Output of a DFT surrogate for known or invented materials.

AgPdAl [Pbcm] by ML-r²SCAN → estimated band gap 0.0 eV
Sr5V3SiP2ClO19 [P63/m] by ML-r2SCAN+U → estimated band gap 3.3 eV